Q: What does ML-r2SCAN give for orthorhombic Sr2PbO4 (space group Pbam, #55) (at 300 K)?
A: The four-phonon share of heat-carrying phonon scattering in per cent is 5.19.

Q: What does ML-r2SCAN give for monoclinic Ca5Sn2Se12 (space group C2/m, #12) (at 300 K)?
A: The four-phonon share of heat-carrying phonon scattering in per cent is 7.6.

Q: What does ML-r2SCAN give for orthorhombic Ca2ZnS3 (space group Imm2, #44) (at 300 K)?
A: The four-phonon share of heat-carrying phonon scattering in per cent is 10.5.

Q: What does ML-r2SCAN give for Be2ZnS3 (space group Imm2) (at 300 K)?
A: The four-phonon share of heat-carrying phonon scattering in per cent is 4.71.

Q: What does ML-r²SCAN+rVV10 give for Ba2Hf2ZrZnSe9 (space group P-1) (at 300 K)?
A: The four-phonon share of heat-carrying phonon scattering in per cent is 8.7.

Task: estimate the ML-r²SCAN+U result for monoclinic FeH2P2O7 (space group C2/c, #15) (at 300 K).
Answer: four-phonon share of heat-carrying phonon scattering in per cent 18.1

Task: estimate the ML-r2SCAN result for triclinic C8H10O3 (space group P-1, #2) (at 300 K).
Answer: four-phonon share of heat-carrying phonon scattering in per cent 21.5

Task: estimate the ML-r2SCAN result for CaAgAsS3 (space group P213) (at 300 K).
Answer: four-phonon share of heat-carrying phonon scattering in per cent 18.4

Task: estimate the ML-r2SCAN result for trigonal Mg2CdP2 (space group P3m1, #156) (at 300 K).
Answer: four-phonon share of heat-carrying phonon scattering in per cent 16.3

Task: estimate the ML-r²SCAN+rVV10 result for tetragonal ordered ZnTe0.5Se0.5 (space group I-42d, #122) (at 300 K).
Answer: four-phonon share of heat-carrying phonon scattering in per cent 13.9

Q: What does ML-r2SCAN give for trigonal Sr2H2S (space group P-3m1, #164) (at 300 K)?
A: The four-phonon share of heat-carrying phonon scattering in per cent is 8.0.

Q: What does ML-r²SCAN+rVV10 give for tetragonal BaSr3Bi2O (space group I4mm, #107) (at 300 K)?
A: The four-phonon share of heat-carrying phonon scattering in per cent is 10.9.